These calculated values have been blurred a little, so none is exact.

The approximate r²SCAN+rVV10 with HSE06 band edges functional places the Schottky barrier Φn for the CoSn (10-10)/AlGa₃N₄ (010) [wurtzite (11-20)] interface (remark: this method failed a lab check: a barrier's change between two metals on one substrate) at about 1.6 eV.
The energy barrier for three-dimensional migration for vanadium hopping between interstitial positions in diamond-cubic germanium (Fd-3m, +1 charge state, unpaired electrons: 4), according to approximate r²SCAN, is about 0.10 eV.
Applied to a hydrogen–hydrogen defect pair (Hᵢ–Hᵢ) in monoclinic hafnium oxide (P2₁/c), approximate HSE06 gives the binding energy of the complex for neutral pair from neutral constituents (positive if bound) as 3.6 eV.
Within the approximate r²SCAN approximation, the site-energy difference ΔE (In₀.₅Al₀.₅P interior − In₀.₅Ga₀.₅P interior) for Cu_i at the In₀.₅Al₀.₅P/In₀.₅Ga₀.₅P(001) heterointerface (1.55·10¹⁴ at./cm²) takes the value -0.14 eV.
Turning to a silicon–hydrogen defect pair (Si_B–Hᵢ) in cubic boron arsenide, the approximate HSE06 binding energy of the complex for n-type limit, EF = Ec (positive if bound) amounts to about 1.24 eV.
Approximate r²SCAN segregation energy at the most favorable site for the Al host with Zr solute at T = 450 K: -0.62 eV.
Approximate r²SCAN+rVV10 predicts the interfacial work of separation for Re (0001) deposited on VB (111) to be 5.36 J/m2.
Approximate r²SCAN+rVV10 with HSE06 band edges conduction band offset (ZrNCl relative to SbI₃) for a ZrNCl/SbI₃ van der Waals heterostructure: -0.1 eV.
The table lists the approximate r²SCAN metastable (-/2-) thermodynamic transition level above the valence band edge for a fluorine–hydrogen defect pair (Fᵢ–Hᵢ) in monoclinic hafnium oxide (P2₁/c) (remark: F_i–H_i can rearrange into a lower defect) as about 2.5 eV.
This section concerns Pd migration by the vacancy mechanism in Ta (Im-3m, bcc, on Ta's site, paired with a vacancy of Ta), whose energy required to form a vacancy in approximate r²SCAN is 3.2 eV.
System: the interface of ZnTe with Hg₀.₂₅Mg₀.₇₅Se grown on ZnTe(001); functional: approximate HSE06+SOC; conduction band offset (Hg₀.₂₅Mg₀.₇₅Se relative to ZnTe): about -1.20 eV.
The approximate r²SCAN functional places the segregation energy from bulk In₀.₅Ga₀.₅P for substitutional N on the P site at the In₀.₅Al₀.₅P/In₀.₅Ga₀.₅P(001) interface (1.55·10¹⁴ at./cm²) at -0.59 eV.
Density functional theory with approximate HSE06 puts the relative energy of an interstitial in the bulk of Si₀.₅Ge₀.₅ (main interface site as zero) for the Li interstitial at the interface between Si₀.₅Ge₀.₅ and the Si(111) substrate (1.95·10¹⁴ at./cm²) (remark: the alloy is an ordered stand-in) at -0.06 eV.
The (8+/6+) thermodynamic transition level above the valence band edge that approximate PBE0 assigns to a carbon–sulfur defect pair (C_O–S_O) in monoclinic hafnium oxide (P2₁/c) (remark: the host may rearrange around C_O–S_O(+8); C_O–S_O(+8) may not be converged; C_O–S_O(+6) may not be converged; a level of C_O–S_O may be missing) is 0.81 eV.
Next is substitutional As on Si site 2 (2 Ge and 2 Si neighbors) in layer 2 of the a-Ti₀.₅₀(Si,Ge)0.50/Si₀.₅Ge₀.₅ interface (sample 12), where approximate r²SCAN (VASP, relaxed) puts the segregation energy relative to the bulk at -0.6 eV.
What does approximate HSE06 give for the binding energy of the complex for neutral pair from neutral constituents (positive if bound) of a tantalum–oxygen defect pair (Ta_Zr–Oᵢ) in baddeleyite (zirconia)? about 1.64 eV.
Property: binding energy of the complex for neutral pair from neutral constituents (positive if bound); system: B on Si's site next to C on Si's site in diamond cubic Si (Fd-3m); approximate HSE06 value: about -0.5 eV.
